Machine-learning estimates, not calculations

{"compound": "P-3m1 Co2AlSi2(0001) on Pmc21 ScAlN2(010) [wurtzite (10-10)]", "method": "ML-predicted r2SCAN+rVV10", "remark": "this method failed a lab check: work of separation", "work of separation [J/m²]": 2.25}
{"compound": "cubic YH2(110)/bcc Nb(110)", "method": "ML-predicted r2SCAN+rVV10", "work of separation [J/m²]": 2.03}
{"compound": "rhombohedral Ni3S2(01-12)/orthorhombic CaZrO3(010)", "method": "ML-predicted r2SCAN+rVV10", "remark": "this method failed a lab check: work of separation", "work of separation [J/m²]": 1.41}
{"compound": "cubic HfC(100)/MoSi2-type OsAl2(001)", "method": "ML-predicted r2SCAN+rVV10", "remark": "this method failed a lab check: work of separation", "work of separation [J/m²]": 4.27}
{"compound": "hexagonal Hf(0001)/orthorhombic TiGe2(001)", "method": "ML-predicted r2SCAN+rVV10", "work of separation [J/m²]": 3.75}
{"compound": "Cd(0001) on C(111) (diamond structure)", "method": "ML-predicted r2SCAN+rVV10", "remark": "this method failed its lab check", "work of separation [J/m²]": 0.58}
{"compound": "NiAl(110) on KCl(001) (rock salt type)", "method": "ML-predicted r2SCAN+rVV10", "remark": "this method failed a lab check: a work of adhesion's change between two substrates", "work of separation [J/m²]": 0.34}
{"compound": "monoclinic Nb6C5(110)/TaN(10-11) [P-6m2]", "method": "ML-predicted r2SCAN+rVV10", "work of separation [J/m²]": 3.78}
{"compound": "cubic CdSe(110)/tetragonal PbTiO3(210)", "method": "ML-predicted r2SCAN+rVV10", "work of separation [J/m²]": 0.73}
{"compound": "chalcopyrite AgAlTe2(101)/cubic InSb(110)", "method": "ML-predicted r2SCAN+rVV10", "work of separation [J/m²]": 0.53}
{"compound": "monoclinic Bi2O3(010)/trigonal TiS2(0001)", "method": "ML-predicted r2SCAN+rVV10", "work of separation [J/m²]": 0.28}
{"compound": "trigonal BaZnO2(01-12)/orthorhombic Ba2PdF6(100)", "method": "ML-predicted r2SCAN+rVV10", "work of separation [J/m²]": 1.18}
{"compound": "Ag(001) on Nb2O5(100) (B-type pentoxide type)", "method": "ML-predicted r2SCAN+rVV10", "remark": "this method failed a lab check: a work of adhesion's change between two substrates", "work of separation [J/m²]": 0.87}
{"compound": "Fm-3m Co(100) on P4/nmm BaZrN2(001)", "method": "ML-predicted r2SCAN+rVV10", "remark": "this method failed a lab check: work of separation", "work of separation [J/m²]": 0.85}
{"compound": "tetragonal TiAl(101)/trigonal HfS2(0001)", "method": "ML-predicted r2SCAN+rVV10", "remark": "this method failed a lab check: work of separation", "work of separation [J/m²]": 1.15}
{"compound": "orthorhombic HfSi(210)/orthorhombic InBr(010)", "method": "ML-predicted r2SCAN+rVV10", "remark": "this method failed a lab check: work of separation", "work of separation [J/m²]": 0.7}
{"compound": "P63/mcm Hf5Ge3(10-10) on Pnma ZrGe(110)", "method": "ML-predicted r2SCAN+rVV10", "work of separation [J/m²]": 3.84}
{"compound": "Ta(110) on B-terminated Mo2B(001) (CuAl2 type)", "method": "ML-predicted r2SCAN+rVV10", "remark": "this method has passed no lab check, and failed one on pairs that react", "work of separation [J/m²]": 5.58}
{"compound": "orthorhombic YGe(111)/orthorhombic PtGe(001)", "method": "ML-predicted r2SCAN+rVV10", "work of separation [J/m²]": 2.19}
{"compound": "Im-3m Nb(110) on P42/mnm Ti2N(111)", "method": "ML-predicted r2SCAN+rVV10", "work of separation [J/m²]": 4.44}
{"compound": "P-3m1 Sm2O2Se(01-11) on C2/c Bi2Se3O10(100)", "method": "ML-predicted r2SCAN+rVV10", "work of separation [J/m²]": 0.83}
{"compound": "cubic YSe(100)/orthorhombic YGe(001)", "method": "ML-predicted r2SCAN+rVV10", "work of separation [J/m²]": 1.22}
{"compound": "cubic Ir(110)/spinel Co3O4(110)", "method": "ML-predicted r2SCAN+rVV10", "remark": "this method failed a lab check: work of separation", "work of separation [J/m²]": 2.78}
{"compound": "P6222 TaGe2(10-10) on Fm-3m Au(100)", "method": "ML-predicted r2SCAN+rVV10", "work of separation [J/m²]": 2.57}
{"compound": "hexagonal ZrB2(11-20)/fcc Pb(110)", "method": "ML-predicted r2SCAN+rVV10", "work of separation [J/m²]": 2.04}
{"compound": "orthorhombic Nb3B4(001)/rhombohedral B6As(0001)", "method": "ML-predicted r2SCAN+rVV10", "remark": "this method failed a lab check: work of separation", "work of separation [J/m²]": 3.92}
{"compound": "Ti(0001) on Ta-terminated TaN(10−11) (tungsten carbide structure)", "method": "ML-predicted r2SCAN+rVV10", "remark": "this method has passed no lab check, and failed one on pairs that react", "work of separation [J/m²]": 4.6}
{"compound": "R-3m YOF(0001) on P42/mnm CoF2(100)", "method": "ML-predicted r2SCAN+rVV10", "work of separation [J/m²]": 0.65}
{"compound": "orthorhombic Nb2C(100)/AuCu3-type TmIn3(100)", "method": "ML-predicted r2SCAN+rVV10", "work of separation [J/m²]": 3.08}
{"compound": "tetragonal WSi2(101)/orthorhombic PtGe2(101)", "method": "ML-predicted r2SCAN+rVV10", "work of separation [J/m²]": 2.67}
{"compound": "WC-type MoP(0001)/α-Ga(001)", "method": "ML-predicted r2SCAN+rVV10", "work of separation [J/m²]": 4.01}
{"compound": "Td-WTe2(001)/orthorhombic Co2Si(100)", "method": "ML-predicted r2SCAN+rVV10", "work of separation [J/m²]": 1.68}